ML estimates for possibly hypothetical materials (not simulated directly):

Task: estimate the ML-r2SCAN result for FeNbTi2 (space group P4/mmm).
Answer: bare intraband plasma frequency ħω_p 4.8 eV

Task: estimate the ML-r2SCAN result for Nb4Pd2Sn8SrTi (space group P-1).
Answer: bare intraband plasma frequency ħω_p 2.1 eV

Q: What does ML-r2SCAN give for Ge2Zn2Sn (space group P63/mmc)?
A: The bare intraband plasma frequency ħω_p is 4.2 eV.

Q: What does ML-r2SCAN give for Ga3InPm2Te4Y6 (space group Fm-3m)?
A: The bare intraband plasma frequency ħω_p is 2.1 eV.

Task: estimate the ML-r2SCAN result for Sc4Zn3Ge (space group R-3m).
Answer: bare intraband plasma frequency ħω_p 3.1 eV

Task: estimate the ML-r2SCAN+rVV10 result for Au2P4Sr3 (space group C2/m).
Answer: bare intraband plasma frequency ħω_p 2.8 eV

Task: estimate the ML-r2SCAN result for Ag6BaGa4 (space group P-6m2).
Answer: bare intraband plasma frequency ħω_p 5.3 eV

Task: estimate the ML-r2SCAN result for Ir2WZr (space group Pmmm).
Answer: bare intraband plasma frequency ħω_p 6.6 eV

Q: What does ML-r2SCAN give for BiCa3InSn7 (space group Pmc21)?
A: The bare intraband plasma frequency ħω_p is 4.2 eV.

Q: What does ML-r2SCAN give for AlSr3 (space group P4/mmm)?
A: The bare intraband plasma frequency ħω_p is 3.2 eV.

Task: estimate the ML-r2SCAN result for AlMg4PdPt2 (space group P-6m2).
Answer: bare intraband plasma frequency ħω_p 5.9 eV

Task: estimate the ML-r2SCAN result for Mg2NiSb (space group Amm2).
Answer: bare intraband plasma frequency ħω_p 4.7 eV

Task: estimate the ML-r2SCAN result for GeP3W4 (space group Pm).
Answer: bare intraband plasma frequency ħω_p 3.1 eV

Task: estimate the ML-r2SCAN result for V4CdGe2 (space group R-3m).
Answer: bare intraband plasma frequency ħω_p 2.6 eV

Q: What does ML-r2SCAN give for Ga12Nb6TiZr2 (space group Pmm2)?
A: The bare intraband plasma frequency ħω_p is 2.8 eV.

Task: estimate the ML-r2SCAN result for V2Ni2Ru4C (space group I4/mmm).
Answer: bare intraband plasma frequency ħω_p 3.8 eV